Task: estimate the ML-r2SCAN+rVV10 shifted to the HSE06 gap result for CaCs3Ge2Cl9 (P-3m1).
Answer: refractive index at 589 nm (along c) 2.03

Q: What does ML-r2SCAN+U+rVV10 shifted to the HSE06 gap give for InMnCaCl5 (C2/c)?
A: The refractive index at 589 nm (along c) is 1.83.

Q: What does ML-r2SCAN+rVV10 shifted to the HSE06 gap give for ThCs2Br2Cl4 (I4/mmm)?
A: The refractive index at 589 nm (along c) is 1.76.

Q: What does ML-r2SCAN+rVV10 shifted to the HSE06 gap give for Rb6Cd4I3Br3F8 (P-1)?
A: The refractive index at 589 nm (along c) is 1.79.

Task: estimate the ML-r2SCAN shifted to the HSE06 gap result for Sr2EuTaO6 (R-3).
Answer: refractive index at 589 nm (along c) 1.93

Q: What does ML-r2SCAN shifted to the HSE06 gap give for Hg2Na2CsCl7 (P-1)?
A: The refractive index at 589 nm (along c) is 1.84.

Q: What does ML-r2SCAN+rVV10 shifted to the HSE06 gap give for Ca7Sr14Te3As16 (Cc)?
A: The refractive index at 589 nm (along c) is 3.61.

Q: What does ML-r2SCAN+U shifted to the HSE06 gap give for AgNiZnO4 (C222_1)?
A: The refractive index at 589 nm (along c) is 3.51.